Machine-learning estimates for possibly hypothetical materials (not calculations).

compound & symmetry & case & theory & remark & result \\
\hline
(312)-oriented cubic LaIrP surface & P2$_1$3 & - & ML-r²SCAN & - & γ$_{surf}$ 1.29 J/m² \\
β-Al0.75In0.5Ga0.75O3/β-Al0.25Ga1.75O3 on β-In0.25Ga1.75O3(010) & - & - & an ML model of a dielectric-dependent hybrid+SOC & this method failed a lab check & conduction-band offset (β-Al$_{0.25}$Ga$_{1.75}$O$_3$ minus β-Al$_{0.75}$In$_{0.5}$Ga$_{0.75}$O$_3$) 0.18 eV \\
Na6Hf3Ge3MoO18 & R-3m & - & ML-r²SCAN & - & total (electronic + ionic) dielectric constant 25.5 \\
(001)-oriented tetragonal Rh$_5$InAl$_4$ surface & P4/mmm & - & ML-r²SCAN & - & γ$_{surf}$ 1.64 J/m² \\
tetragonal MnPd$_{14}$Ag & P4/mmm & neutral vacancy on the silver sublattice, Ag-rich & ML-r²SCAN & - & E$_{form}$ 1.36 eV \\
(20$\bar{1}$)-oriented monoclinic Ba$_3$IrIn$_3$ surface & C2/m & - & ML-r²SCAN & - & γ$_{surf}$ 0.38 J/m² \\
triclinic TlBiSi$_2$O$_6$ & P$\bar{1}$ & - & ML-G0W0 with spin-orbit coupling & - & predicted E$_g$ 4.86 eV \\
non-crystalline Ti$_{0.53}$Mg$_{0.37}$Y$_{0.1}$O$_{1.58}$ & - & - & ML-r²SCAN & a learned potential made the glass & formation energy -2.99 eV atom⁻¹ \\
R$\bar{3}$m Bi(0001) on a Cmcm YBO$_3$(100) substrate & - & - & ML-r2SCAN+rVV10 with HSE06 band edges & this method failed a lab check & electron barrier height 3.65 eV \\
cubic Ba$_2$ScUO$_6$ & Fm$\bar{3}$m & neutral vacancy on the scandium sublattice, Sc-rich & ML-r2SCAN+U & - & E$_{form}$ 10.71 eV \\
tetragonal CaIrGeSi$_2$ & I4mm & - & ML-r²SCAN & - & E$_f$ -0.65 eV atom⁻¹ \\
triclinic Na$_2$MgTiMo$_4$O$_{16}$ & P$\bar{1}$ & - & ML-r²SCAN & - & predicted E$_g$ 3.37 eV \\
cubic Ti$_5$Si$_3$ & Im$\bar{3}$m & - & ML-r²SCAN & - & plasma frequency ω$_p$ 2.51 eV \\
Immm Nb$_3$B$_4$(101)/F$\bar{4}$3m GaAs(110) junction & - & - & ML-r2SCAN+rVV10 & this method failed a lab check & work of separation per unit area 2.46 J/m² \\
(01$\bar{1}$2)-oriented rhombohedral PtNi$_4$ surface & R$\bar{3}$m & - & ML-r²SCAN & - & vacuum work function 4.88 eV \\
non-crystalline Se$_{0.39}$S$_{0.27}$Ti$_{0.24}$Ge$_{0.1}$ & - & - & ML-r2SCAN+rVV10 & a learned potential made the glass & Young's modulus E 31.3 GPa \\